compound & space group & case & functional & result \\
\hline
KScS2 & R-3m & (10-11) surface & ML-r²SCAN+rVV10 & IP 4.54 eV \\
MnGe4O4·4H2O & C2/c & - & ML-r²SCAN+U+rVV10 & bulk modulus B_0 22.8 GPa \\